ML-r2SCAN+rVV10 predicts that glassy In0.3Sn0.28Mg0.23Al0.19O1.525 (remark: a learned potential made the glass) has a density of 5.52 g/cm³.
ML-r2SCAN+rVV10 predicts that amorphous Y66Ti34 oxide (remark: a learned potential made the glass) has a density of 4.82 g/cm³.
ML-r2SCAN+rVV10 gives glassy AlTiZnOxNy (Al:Ti:Zn = 79:16:5, O:N = 62:38) (remark: a learned potential made the glass) a density of 3.37 g/cm³.
ML-r2SCAN+rVV10 gives glassy Sn0.48Te0.52 (remark: a learned potential made the glass) a density of 5.89 g/cm³.
ML-r2SCAN+rVV10 predicts that glassy SiBOxNy (Si:B = 78:22, O:N = 82:18) (remark: a learned potential made the glass) has a density of 2.25 g/cm³.
ML-r2SCAN+rVV10 predicts that glassy LaSiOxNy (La:Si = 94:6, O:N = 62:38) (remark: a learned potential made the glass) has a density of 6.03 g/cm³.
ML-r2SCAN+rVV10 predicts that glassy Ge0.74Ga0.26O1.87 (remark: a learned potential made the glass) has a density of 4.00 g/cm³.
ML-r2SCAN+rVV10 predicts that glassy B0.97Al0.03O1.5 (remark: a learned potential made the glass) has a density of 2.05 g/cm³.
ML-r2SCAN+rVV10 predicts that glassy ZrCaOxNy (Zr:Ca = 54:46, O:N = 82:18) (remark: a learned potential made the glass) has a density of 4.33 g/cm³.
ML-r2SCAN+rVV10 predicts that glassy Ge0.08Sb0.2Te0.15S0.57 (remark: a learned potential made the glass) has a density of 3.92 g/cm³.
ML-r2SCAN+rVV10 predicts that glassy Al0.53Zr0.26Si0.21O1.735 (remark: a learned potential made the glass) has a density of 3.65 g/cm³.
ML-r2SCAN+rVV10 gives glassy Sn0.73Zn0.12Si0.09Ge0.06O1.88 (remark: a learned potential made the glass) a density of 6.00 g/cm³.